TiO$_{2}$(100) (P4$_{2}$/mnm)/double perovskite Ca$_{3}$WO$_{6}$(010) interface; ML-r2SCAN+rVV10 with HSE06 band edges; E$_{v}$(TiO$_{2}$) - E$_{v}$(Ca$_{3}$WO$_{6}$): 0.79 eV
I4/mmm SnF4(001) on P63mc CdSe(10-10); ML-r2SCAN+rVV10 with HSE06 band edges; E$_{v}$(SnF$_{4}$) - E$_{v}$(CdSe): -5.16 eV
monoclinic AlGa$_{3}$N$_{4}$(010) [wurtzite (11-20)]/monoclinic TiS$_{3}$(001) interface; ML-r2SCAN+rVV10 with HSE06 band edges; E$_{v}$(AlGa$_{3}$N$_{4}$) - E$_{v}$(TiS$_{3}$): -0.28 eV
rhombohedral Bi$_{2}$GeTe$_{4}$(0001)/cubic Ge(110) interface, coincidence cell 2; ML-r2SCAN+rVV10 with HSE06 band edges; E$_{v}$(Bi$_{2}$GeTe$_{4}$) - E$_{v}$(Ge): -0.63 eV
P-3m1 SnSe2(0001) on P-3m1 Ge2Sb2Te5(0001); ML-r2SCAN+rVV10 with HSE06 band edges; E$_{v}$(SnSe$_{2}$) - E$_{v}$(Ge$_{2}$Sb$_{2}$Te$_{5}$): -1.18 eV
trigonal La$_{2}$O$_{3}$(0001)/cubic LaAlO$_{3}$(100) interface; ML-r2SCAN+rVV10 with HSE06 band edges; E$_{v}$(La$_{2}$O$_{3}$) - E$_{v}$(LaAlO$_{3}$): 0.32 eV
antifluorite Li$_{2}$O(111)/rhombohedral MoS$_{2}$(0001) interface; ML-r2SCAN+rVV10 with HSE06 band edges; E$_{v}$(Li$_{2}$O) - E$_{v}$(MoS$_{2}$): -0.04 eV
trigonal GeO$_{2}$(10-10)/orthorhombic BaSiO$_{3}$(001) interface; ML-r2SCAN+rVV10 with HSE06 band edges; E$_{v}$(GeO$_{2}$) - E$_{v}$(BaSiO$_{3}$): -0.64 eV
monoclinic YTaO$_{4}$(010)/hexagonal MoSe$_{2}$(0001) interface; ML-r2SCAN+rVV10 with HSE06 band edges; E$_{v}$(YTaO$_{4}$) - E$_{v}$(MoSe$_{2}$): -3.28 eV
R-3m RbLuS2(10-14) on I4/mmm KrF2(101); ML-r2SCAN+rVV10 with HSE06 band edges; E$_{v}$(RbLuS$_{2}$) - E$_{v}$(KrF$_{2}$): 2.50 eV
tetragonal SnO$_{2}$(110)/tetragonal ZrO$_{2}$(100) interface; ML-r2SCAN+rVV10 with HSE06 band edges; E$_{v}$(SnO$_{2}$) - E$_{v}$(ZrO$_{2}$): -0.10 eV
rhombohedral CdCl$_{2}$(0001)/tetragonal ZnGa$_{2}$Te$_{4}$(100) interface; ML-r2SCAN+rVV10 with HSE06 band edges; E$_{v}$(CdCl$_{2}$) - E$_{v}$(ZnGa$_{2}$Te$_{4}$): -3.01 eV
cubic SrF$_{2}$(111)/perovskite GdGaO$_{3}$(001) interface; ML-r2SCAN+rVV10 with HSE06 band edges (remark: 4f levels left out); E$_{v}$(SrF$_{2}$) - E$_{v}$(GdGaO$_{3}$): -2.94 eV
orthorhombic ScAlN$_{2}$(010) [wurtzite (10-10)]/tetragonal Pb$_{2}$ZrTiO$_{6}$(110) [perovskite (100)] interface; ML-r2SCAN+rVV10 with HSE06 band edges; E$_{v}$(ScAlN$_{2}$) - E$_{v}$(Pb$_{2}$ZrTiO$_{6}$): 0.73 eV
Im-3 IrP3(110) on P63/m Si3N4(10-10), fit 2; ML-r2SCAN+rVV10 with HSE06 band edges; E$_{v}$(IrP$_{3}$) - E$_{v}$(Si$_{3}$N$_{4}$): 2.64 eV
tetragonal BaHfN$_{2}$(001)/monoclinic Ga$_{2}$O$_{3}$(100) interface, coincidence cell 2; ML-r2SCAN+rVV10 with HSE06 band edges; E$_{v}$(BaHfN$_{2}$) - E$_{v}$(Ga$_{2}$O$_{3}$): 3.19 eV
Pnnm CaBr2(010) on Pmc21 InGaN2(010) [wurtzite (10-10)]; ML-r2SCAN+rVV10 with HSE06 band edges; E$_{v}$(CaBr$_{2}$) - E$_{v}$(InGaN$_{2}$): -1.22 eV
cubic NaF(100)/cubic CsPbCl$_{3}$(100) interface; ML-r2SCAN+rVV10 with HSE06 band edges; E$_{v}$(NaF) - E$_{v}$(CsPbCl$_{3}$): -4.07 eV
tetragonal Tb$_{2}$O$_{2}$Te(101)/orthorhombic BaNb$_{2}$O$_{6}$(021) interface, coincidence cell 3; ML-r2SCAN+rVV10 with HSE06 band edges (remark: 4f levels left out); E$_{v}$(Tb$_{2}$O$_{2}$Te) - E$_{v}$(BaNb$_{2}$O$_{6}$): 3.58 eV
orthorhombic BaSiO$_{3}$(001)/PuBr3-type DyCl$_{3}$(001) interface; ML-r2SCAN+rVV10 with HSE06 band edges (remark: 4f levels left out); E$_{v}$(BaSiO$_{3}$) - E$_{v}$(DyCl$_{3}$): 1.28 eV
C2/c SrGeO3(10-1) on P3221 SiO2(10-10); ML-r2SCAN+rVV10 with HSE06 band edges; E$_{v}$(SrGeO$_{3}$) - E$_{v}$(SiO$_{2}$): 1.21 eV
loellingite FeAs$_{2}$(101)/orthorhombic SrN$_{6}$(001) interface; ML-r2SCAN+rVV10 with HSE06 band edges; E$_{v}$(FeAs$_{2}$) - E$_{v}$(SrN$_{6}$): 2.33 eV
orthorhombic InGaN$_{2}$(100) [wurtzite (11-20)]/rhombohedral BaTiF$_{6}$(01-12) interface; ML-r2SCAN+rVV10 with HSE06 band edges; E$_{v}$(InGaN$_{2}$) - E$_{v}$(BaTiF$_{6}$): 4.72 eV
tetragonal Ba$_{2}$ZrO$_{4}$(001)/orthorhombic Sr$_{3}$GeO(010) interface; ML-r2SCAN+rVV10 with HSE06 band edges; E$_{v}$(Ba$_{2}$ZrO$_{4}$) - E$_{v}$(Sr$_{3}$GeO): -3.87 eV